compound & space group & case & functional & remark & result \\
\hline
a-La-Hf-O-N (cation ratio La:Hf = 53:47, N/(N+O) = 0.08) & - & - & ML-r²SCAN with HSE06's shift & a learned potential made the glass; this method failed a lab check & estimated Tauc gap 4.22 eV \\
BeZnS$_2$ & I$\bar{4}$2d & - & ML-DFT (r2SCAN) & - & electron effective mass m* 0.42 m₀ \\
Cu with Se in solid solution (650 K) & - & - & ML-DFT (r2SCAN) & - & free energy of solute segregation to grain boundaries -0.81 eV \\
junction between GaAs and GaSb$_{0.5}$P$_{0.5}$, strained to GaAs (001) & - & - & ML-HSE06 + spin-orbit coupling & this method failed a lab check & band offset CBM(GaP$_{0.5}$Sb$_{0.5}$) − CBM(GaAs) 0.34 eV \\
AlIn$_3$Bi$_3$BO$_{12}$ & I$\bar{4}$m2 & temperature: 300 & ML-DFT (r2SCAN) & - & isotopically pure average lattice thermal conductivity at 300 K (r2SCAN, BTE) 1.63 W/mK \\
CuTi$_3$V$_2$(PLa$_4$)$_6$ & R3 & - & ML-r²SCAN+U & - & estimated energy gap 0.00 eV \\
HgMn$_6$Br$_{13}$ & P$\bar{1}$ & - & ML-r²SCAN+U & - & ΔE$_f$ -1.13 eV/atom \\
ThMo6Te8 & R-3 & (10-11) surface & ML-DFT (r2SCAN) & - & surface energy σ 0.45 J/m² \\
CsMgF3 & R-3 & - & ML-DFT (r2SCAN) & - & m$_h$* 11.2 m₀ \\
LaMgNi10 & Pmmm & (010) surface & ML-DFT (r2SCAN) & - & surface energy σ 1.93 J/m² \\
Ba3SrGa3 & P63/mmc & - & ML-DFT (r2SCAN) & - & unscreened plasma frequency 1.72 eV \\
KU2P3O14 & Pbcn & - & ML-DFT (r2SCAN) & - & bulk modulus B$_0$ 38.7 GPa \\
AuAl$_2$ (111)/monolayer SnSe$_2$ junction & - & - & ML-r²SCAN+rVV10 & - & work of separation without relaxation 2.40 J/m² \\
Y2ZrGa4Si2N10 & Cmc21 & - & ML-HSE06 with spin-orbit coupling where it matters, averaged at 300 K, over all directions & - & HSE06 mean hole effective mass m$_h$* 1.32 m₀ \\
La$_4$IrS$_3$ & Cmmm & - & ML-DFT (r2SCAN) & - & bulk modulus B$_0$ 75 GPa \\
Y$_4$CoAs$_2$Au$_2$O$_4$ & I4mm & - & ML-DFT (r2SCAN) & - & unscreened plasma frequency 2.76 eV \\
BaSc$_2$SnO$_6$(131) surface & C2/m & - & ML-DFT (r2SCAN) & - & VBM depth below vacuum 5.85 eV \\
UB2 & P6/mmm & - & ML-DFT (r2SCAN) & - & modulus of elasticity in shear 208 GPa \\
C$_{12}$H$_{26}$I$_6$O$_8$ & P$\bar{1}$ & - & ML-r²SCAN+rVV10 & - & m$_h$* 3.3 m₀ \\
cubic Ca$_3$SnO (110)/cubic SrTiO$_3$ (110) heterojunction & - & - & ML-r²SCAN+rVV10 with HSE06 band edges & - & band offset VBM(Ca$_3$SnO) − VBM(SrTiO$_3$) 3.71 eV \\
MgHg2CdSe4 & I-42m & - & ML-DFT (r2SCAN) & - & estimated energy gap 0.67 eV \\
Au3Ta on amorphous Al2O3 & - & - & ML-DFT (r2SCAN) & a learned potential made the glass & ideal work of separation with unrelaxed surfaces 0.76 J/m² \\
TlCoHfS3 & P21/m & S on Tl's site & ML-r²SCAN+rVV10 with HSE06 band edges & further charges may be stable & acceptor ionization energy (-/0) 0.40 eV \\
junction between Hg$_{0.375}$Mg$_{0.625}$S$_{0.8125}$Te$_{0.1875}$ and Al$_{0.25}$In$_{0.75}$As, strained to InP (001) & - & - & ML-HSE06 + spin-orbit coupling & this method failed a lab check & band offset VBM(Hg$_{0.375}$Mg$_{0.625}$S$_{0.8125}$Te$_{0.1875}$) − VBM(In$_{0.75}$Al$_{0.25}$As) -0.88 eV \\
BaFe$_2$(As$_2$O$_7$)$_2$(001) surface & Cm & from the bulk band edges & ML-r²SCAN+U & - & VBM depth below vacuum 7.35 eV \\
Ag2BeSnS4 & I-4 & Rh on Sn's site, in the growth that favours it most & ML-r²SCAN with HSE06 band edges & further charges may be stable & defect formation energy with E$_F$ halfway between the VBM and CBM 1.85 eV \\
amorphous Si74Al23Ti3 oxynitride with 24% N & - & - & ML-DFT (r2SCAN) & a learned potential made the glass & formation energy per atom -2.44 eV/atom \\
elemental iron & P6$_3$/mmc & dilute Au solute & ML-DFT (r2SCAN) & - & heat of solution with respect to the pure elemental solute 0.85 eV \\
MgCu$_3$Mn$_4$O$_{12}$ & Im$\bar{3}$ & - & ML-DFT (r2SCAN) & - & bulk modulus B$_0$ 235 GPa \\
K2TiMn2O7 & P-421m & - & ML-r²SCAN+U and HSE06 & - & low-frequency dielectric constant 8.6 \\
calcium monoaluminate(001) surface & P2$_1$/m & from the bulk band edges & ML-hybrid DFT (HSE06) & - & VBM depth below vacuum 4.22 eV \\
Mo$_3$SeS$_5$ & Cmc2$_1$ & - & ML-HSE06+D3 & - & estimated energy gap 1.38 eV \\